Properties predicted by machine learning for known or invented materials (not first-principles results):

C18H15S2NO2 (Pc) was studied in ML-r2SCAN+rVV10, where its m_e* equals 7 m₀.